These calculated values have been blurred a little, so none is exact.

If you need the conduction band offset Ec(GaAs₀.₁₂₅Sb₀.₈₇₅) − Ec(In₀.₆₂₅Al₀.₃₇₅As₀.₆₂₅Sb₀.₃₇₅) for In0.625Al0.375As0.625Sb0.375/GaAs0.125Sb0.875 on InP(001), approximate HSE06 with spin–orbit coupling gives about 0.22 eV.
For the In₀.₄₃₇₅Ga₀.₅₆₂₅P₀.₃₁₂₅Sb₀.₆₈₇₅/GaSb heterojunction grown on GaSb(001), approximate HSE06 with spin–orbit coupling gives the conduction band offset Ec(GaSb) − Ec(In₀.₄₃₇₅Ga₀.₅₆₂₅P₀.₃₁₂₅Sb₀.₆₈₇₅) as about 0.23 eV.
With the approximate HSE06 with spin–orbit coupling functional, the conduction band offset Ec(In₀.₆₂₅Al₀.₃₇₅P) − Ec(AlAs) for AlAs/In0.625Al0.375P on GaAs(001) works out to 0.30 eV.
For the In₀.₆₈₇₅Ga₀.₃₁₂₅As₀.₂₅P₀.₇₅/InAlAs (87.5% In) heterojunction grown on InP(001), the conduction band offset Ec(In₀.₈₇₅Al₀.₁₂₅As) − Ec(In₀.₆₈₇₅Ga₀.₃₁₂₅As₀.₂₅P₀.₇₅) at the approximate HSE06 with spin–orbit coupling level of theory is -0.34 eV.
For the InGaAs (18.75% In)/InGaP (31.25% In) heterojunction grown on GaAs(001), we find the approximate HSE06 with spin–orbit coupling conduction band offset Ec(In₀.₃₁₂₅Ga₀.₆₈₇₅P) − Ec(In₀.₁₈₇₅Ga₀.₈₁₂₅As) to be 0.25 eV.
As for the InAlP (56.25% In)/InGaAs (37.5% In) heterojunction grown on GaP₀.₅Sb₀.₅(001), the conduction band offset Ec(In₀.₃₇₅Ga₀.₆₂₅As) − Ec(In₀.₅₆₂₅Al₀.₄₃₇₅P) with approximate HSE06 with spin–orbit coupling comes out at -0.72 eV.
For La0.5Y0.5ScO3/SrGeO3 on SrTiO3(001) (remark: this method failed a lab check: barrier for electrons), we find the approximate dielectric-dependent hybrid with spin–orbit coupling conduction band offset Ec(SrGeO₃) − Ec(La₀.₅Y₀.₅ScO₃) to be about -4.2 eV.
System: the SiGe (50% Ge)/Si₀.₂₈₁₂₅Ge₀.₆₅₆₂₅Sn₀.₀₆₂₅ heterojunction grown on Si₀.₅Ge₀.₅(001); functional: approximate HSE06 with spin–orbit coupling; conduction band offset Ec(Si₀.₂₈₁₂₅Ge₀.₆₅₆₂₅Sn₀.₀₆₂₅) − Ec(Si₀.₅Ge₀.₅): about 0.1 eV.
Using approximate HSE06 with spin–orbit coupling, we find that the conduction band offset Ec(Hg₀.₀₆₂₅Mg₀.₉₃₇₅S) − Ec(Zn₀.₇₅Mg₀.₂₅S₀.₈₁₂₅Te₀.₁₈₇₅) for the Zn₀.₇₅Mg₀.₂₅S₀.₈₁₂₅Te₀.₁₈₇₅/HgMgS (6.25% Hg) heterojunction grown on ZnSe(001) is about -0.27 eV.
